Surrogate-model predictions

ML-r2SCAN+rVV10 run on hexagonal FeSn (20-21)/trigonal SrZn2As2 (10-11) interface (remark: this method failed a lab check: work of separation) finished: work per unit area to separate the interface into two free surfaces = 0.88 J/m2
ML-r2SCAN+rVV10 run on Pm-3m ZrIr3(111) on P212121 BaGeO3(001) (remark: this method failed a lab check: work of separation) finished: work per unit area to separate the interface into two free surfaces = 1.43 J/m2
ML-r2SCAN+rVV10 run on hexagonal Ta2GaC (0001)/cubic NaI (100) interface (remark: this method failed a lab check: work of separation) finished: work per unit area to separate the interface into two free surfaces = 0.58 J/m2
ML-r2SCAN+rVV10 run on orthorhombic PtSi (011)/monoclinic Ag2ZnSiO4 (010) interface (remark: this method failed a lab check: work of separation) finished: work per unit area to separate the interface into two free surfaces = 2.41 J/m2